# Estimates from a network trained on simulations for materials that may not exist

ML-r2SCAN+rVV10 predicts that RbInSiS4 (I-4) (at 300 K) has a median speed (heat carriers) of 1.74 km/s. ML-DFT-r2SCAN predicts that CsKBa5Nb8O26 (P4/mmm) has a hole density of states mass of 4.7 m_e.